ML-r2SCAN+U predicts that BaCoTe2O8 (space group C2/m, #12) has a density of 4.81 g/cm³. ML-DFT-r2SCAN gives MgLu2Al2B (space group P4/mmm, #123) a permittivity at 633 nm (ε1) of -0.3.